Estimates for ideal, clean interfaces

[surrogate r2SCAN+rVV10] P-3m1 Ag2F(01-11) on P63mc PbI2(0001) (remark: this method failed a lab check: work of separation): work of separation = 0.36 J/m^2
[surrogate r2SCAN+rVV10] CaCu5-type ThIr5 (10-10) with a cubic LuRh2 (110) overlayer: work of separation = 3.99 J/m^2
[surrogate r2SCAN+rVV10] hexagonal MnAs (10-10) with a hexagonal Ta2GaC (0001) overlayer: work of separation = 3.16 J/m^2
[surrogate r2SCAN+rVV10] orthorhombic NbB (001) with an orthorhombic BaPd (010) overlayer: work of separation = 1.54 J/m^2
[surrogate r2SCAN+rVV10] tetragonal RbN3 (001) with a marcasite-type NiSb2 (101) overlayer (remark: this method failed a lab check: work of separation): work of separation = 0.47 J/m^2
[surrogate r2SCAN+rVV10] NbN (110) with an Al (001) overlayer (remark: this method has passed no lab check, and failed one on pairs that react): work of separation = 2.93 J/m^2
[surrogate r2SCAN+rVV10] Pm-3m NdCd(110) on Pbcm PbO(100) (remark: this method failed a lab check: work of separation): work of separation = 0.8 J/m^2
[surrogate r2SCAN+rVV10] orthorhombic NiGe (011) with a fcc Co (100) overlayer: work of separation = 3 J/m^2
[surrogate r2SCAN+rVV10] hexagonal V2AlC (0001) with a tetragonal Mo5Ge3 (100) overlayer: work of separation = 3.63 J/m^2
[surrogate r2SCAN+rVV10] hcp Lu (0001) with a cubic Ir (100) overlayer: work of separation = 5.74 J/m^2
[surrogate r2SCAN+rVV10] rhombohedral InF3 (01-12) with an α-W (110) overlayer (remark: this method failed a lab check: work of separation): work of separation = 1.86 J/m^2
[surrogate r2SCAN+rVV10] Y-terminated YB2 (0001) with an Ag (111) overlayer (remark: this method has passed no lab check, and failed one on pairs that react): work of separation = 2.35 J/m^2